Estimated by a model fitted to DFT

crystal & functional & remark & work of separation [J/m²] \\
\hline
Fd-3m LiZn(100) on P6/mmm MgB2(10-10) & estimated r2SCAN+rVV10 & - & 2.77 \\
film of cubic magnesium scandium sulfide (110) on cubic lithium chloride (100) & estimated r2SCAN+rVV10 & - & 0.34 \\
interface between gold(001) and tungsten trioxide (−101) & estimated r2SCAN+rVV10 & this method failed a lab check: a work of adhesion's change between two substrates & 0.48 \\
film of tetragonal titanium diantimonide (112) on orthorhombic InSbS3(001) & estimated r2SCAN+rVV10 & this method failed a lab check: work of separation & 0.81 \\
film of orthorhombic titanium monosilicide (110) on orthorhombic Ag2BaSnSe4(001) & estimated r2SCAN+rVV10 & this method failed a lab check: work of separation & 1.17 \\
film of cubic LaNi2(100) on orthorhombic Ti6Ge5(010) & estimated r2SCAN+rVV10 & - & 2.82 \\
film of orthorhombic gold(III) oxide (010) on orthorhombic Sr2GeSe4(100) & estimated r2SCAN+rVV10 & - & 1.6 \\
film of cubic scandium antimonide (100) on hexagonal PtSb(10-10) & estimated r2SCAN+rVV10 & - & 0.73 \\
film of cubic sodium(110) on orthorhombic RuGa2(001) & estimated r2SCAN+rVV10 & this method failed a lab check: work of separation & 1.51 \\
film of rhombohedral gallium oxide (0001) on orthorhombic CsS(010) & estimated r2SCAN+rVV10 & - & 1.03 \\
film of cubic FeNi3(100) on orthorhombic Pd7Se4(010) & estimated r2SCAN+rVV10 & - & 3.11 \\
film of monoclinic Pt3Si(11-1) on cubic SiC2N4(100) & estimated r2SCAN+rVV10 & this method failed a lab check: work of separation & 0.8 \\
interface between palladium(001) and tetragonal zirconia-type hafnium oxide (101) & estimated r2SCAN+rVV10 & this method failed a lab check: a work of adhesion's change between two substrates & 1.36 \\
film of rhombohedral PtTe(0001) on trigonal strontium metaantimonate (10-11) & estimated r2SCAN+rVV10 & this method failed a lab check: work of separation & 0.39 \\
film of cubic hafnium nitride (100) on hexagonal AuSn(10-10) & estimated r2SCAN+rVV10 & - & 1.49 \\
film of cubic Pd3Sn(100) on hexagonal molybdenum mononitride (10-10) & estimated r2SCAN+rVV10 & - & 3.43 \\
P-3m1 Nd2O3(0001) on Pnnm RuP2(010) & estimated r2SCAN+rVV10 & - & 1.03 \\
film of hexagonal gallium nitride (10-10) on tetragonal copper zinc germanium sulfide (001) & estimated r2SCAN+rVV10 & - & 0.88 \\
film of tetragonal Hf3Si2(110) on cubic Mo3Ga(110) & estimated r2SCAN+rVV10 & - & 5.06 \\
film of rhombohedral B13C2(0001) on cubic PaAs(100) & estimated r2SCAN+rVV10 & - & 2.41 \\
film of cubic LaMg(100) on orthorhombic gallium(111) & estimated r2SCAN+rVV10 & - & 2.7 \\
film of monoclinic zirconium trisulfide (001) on orthorhombic scandium aluminate (001) & estimated r2SCAN+rVV10 & - & 0.4 \\
interface between lithium(110) and lithium oxide (111) & estimated r2SCAN+rVV10 & this method failed a lab check: a work of adhesion's change between two substrates & 0.39 \\
Im-3m Mo(110) on Pnma MoGe2(100) & estimated r2SCAN+rVV10 & - & 3.95 \\